Read every value below as a machine-learned estimate of what the stated method would give, not as a calculation or measurement. Some random noise has been added.

Using surrogate HSE06, we find that the pair binding energy (neutral defects, > 0 is attractive) for a vacancy of O next to Au on Al's site in theta-Al2O3 (C2/m) is 5.68 eV.
Note that the surrogate HSE06 total binding energy (neutral cluster relative to all its separate neutral parts, positive if bound) for a vacancy whose nearest neighbours include two In in diamond-cubic Ge (Fd-3m, #227) is 2.28 eV.
Applied to the aluminum–carbon complex (Al_i–C_Si) in zinc-blende Si0.5Ge0.5 (alloy in an ordered configuration), surrogate HSE06 gives the binding energy (positive if they attract) (between neutral defects) as 1.50 eV.
The surrogate r²SCAN number for the work of adhesion (energy per area to part the interface into relaxed surfaces, leaving the impurity where the energy is lower) of Pt(001) on SrMoO$_4$(112) with aluminum at an areal density of 4.6 nm^-2 trapped beneath the film (remark: not checked against measurements) is 0.8 J/m2.
Note that the surrogate HSE06 total vacancy-dopant binding energy for a complex of one vacancy and two N and one Zn on adjoining lattice sites in silicon-I (remark: all defects neutral) is 6.7 eV.
